Q: What does ML-HSE06 give for V on Sn's site in ZnSn2O5 (Cmcm) (remark: further charges may be stable)?
A: The trap level E_t − E_v (0/-) is 2.43 eV.